A machine-learned model estimated all of the following values to approximate the stated functional; they are not calculations or measurements. Some random noise has been added.

The ML-HSE06 prediction for the neutral binding energy (referenced to the two isolated neutral defects, positive if pairing is favoured) of a defect pair in zinc-blende GaSb with an interstitial Ni atom next to a single S interstitial is 0.9 eV.
The predicted neutral binding energy (referenced to the two isolated neutral defects, positive if pairing is favoured) for fluorite CeO2 with one Fe atom in an interstitial position sitting right next to C occupying one Ce site, using ML-HSE06, is 4.3 eV.
System: C occupying one S site directly beside the O-on-S substitution in zinc-blende ZnS; functional: ML-HSE06; binding energy (drop in energy from two distant neutral defects to one neutral pair): 0.1 eV.
For Ta occupying one Zn site directly beside the Zn_i defect in ZnSe (F-43m), the association energy (energy released on pairing, with all species neutral) expected from ML-HSE06 is about 0.9 eV.
Evaluating the defect-defect binding energy for a complex of the Zr_i defect and one Mo atom in place of a host W atom at nearest-neighbour separation in bulk 2H-WSe2 (remark: all defects neutral) with ML-HSE06 gives about 1.34 eV.
Turning to a single N interstitial next to the Pt-on-La substitution in rhombohedral LaAlO3, the ML-HSE06 binding energy (drop in energy from two distant neutral defects to one neutral pair) amounts to about 2.21 eV.
The ML-HSE06 value of the neutral-pair binding energy for the first-neighbour pair formed by substitutional P on the O site and a single Zn interstitial in SnO2 is about 1.8 eV.
The binding energy (drop in energy from two distant neutral defects to one neutral pair) for the Si vacancy and Co at a site normally held by Si side by side in hafnon, HfSiO4, according to ML-HSE06, is about -0.1 eV.
With the ML-HSE06 functional, the neutral-pair binding energy for a single Ca atom replacing Cd with Si substituting for Te as its nearest neighbour in zinc-blende CdTe works out to 0.1 eV.
Within ML-HSE06, the neutral-pair binding energy for one vanadium atom in an interstitial position as a nearest neighbour of Si occupying one O site in wurtzite ZnO comes to 3.3 eV.
Using ML-HSE06, we find that the pair binding energy (energy of the isolated neutral defects minus that of the neutral pair) for an interstitial W atom directly beside the Li-on-Ce substitution in fluorite CeO2 is 5.6 eV.
